1. Cu15AlSc2O12 [Pc], neutral O vacancy defect, O-rich: ML-DFT (r2SCAN) defect formation energy 3.08 eV